Estimates only: a machine-learned model predicted what each named method would give, and no value below is a calculation or measurement. Some random noise has been added.

Here the neutral-pair binding energy for a pair of adjacent defects in quartz-type GeO2 comprising the vanadium-on-Ge substitution and Cl substituting for O is given by ML-predicted HSE06 as 1.2 eV.
Density functional theory with ML-predicted HSE06 puts the defect-pair binding energy for substitutional Sc on the Ge site adjacent to Au occupying one Si site in SiGe, ordered as zinc blende (the real alloy is random) (remark: all defects neutral) at 1.7 eV.
[ML-predicted HSE06] The binding energy for substitutional Si on the O site with the H_i defect as its nearest neighbour in Cu2O (Pn-3m) (remark: all defects neutral) is 1.33 eV.
For a film of In(101) on Al-ended Ta2AlC(0001) (211 MAX structure) with 7.2e14 atoms/cm² of Cr at the interface (remark: this method has passed no lab check, and failed one on pairs that react), the relaxed film-substrate work of separation expected from ML-predicted r2SCAN+rVV10 is 2.5 J/m2.
Using ML-predicted r2SCAN, we find that the dopant segregation energy for Al on a host lattice site sitting between the amorphous Al2Hf2O7 film and the Si(001) surface (remark: an idealized interface; a learned potential made the glass) is about -1.4 eV.
